Estimates, from a fitted model

Columns: ML-estimated longitudinal sound velocity [m/s]; ML-estimated Young's modulus [GPa]; ML-estimated Debye temperature [K]; ML-estimated highest phonon frequency [cm-1]; ML-estimated thermal conductivity [W/(m K)]
Cs1 In1 O7 Sb2 (space group P2_1, #4) 4968 117 340 868 2.32
S4 Sn1 Zn2 4338 59 280 366 2.23
Bi2 Zn3 2872 40.1 160 181 1.81
LuNi0.83Co0.17Sb 4450 150 310 214 2.62
Cl30 Cr4 Cs6 Zr3 2863 20.9 170 375 0.60
Ge1 Li2 O5 Pb2 3750 77 270 786 1.71
Li1 S2 Yb1 4609 84 300 312 2.70
GeCl2 3042 22.8 180 310 1.57
CaH6I4O8 3024 27.1 200 2570 0.97
C1 O1 Ta2 5748 358 400 677 28.0
Zn0.92Ni4Sb5.08Sn6.92 4174 105 260 209 26.7
Cr3 Cu9 Nd2 P7 5377 156 340 377 2.78
ordered Zn0.5Cd0.5SiO3 6456 153 500 1040 3.78
Fe0.15Bi1.9As0.1Te3 2792 47.8 160 148 1.01
NaGdO4 4711 77 350 832 2.30
As1 Co1 Nb1 5975 240 390 320 6.6
Ca3 Co2 Ge3 O12 7205 198 580 811 4.93
Co3 O1 5800 166 400 451 13.6
Ti2AlC0.6N0.4 (space group P6_3/mmc, #194) 8726 285 730 660 31.2
Cu1 O1 S1 Tm1 4653 123 320 541 2.25
Bi5 O12 Y3 4102 106 310 659 1.80
F2 2489 8.9 160 1108 2.33
DyHf12 3603 130 230 146 17.0
Ba0.42Ni4Sb8.3Sn3.7 4206 110 260 210 16.9
H2O5TiZn2 5710 82 400 2253 2.44
ZrCo0.06Mo1.94 5691 181 350 322 40.4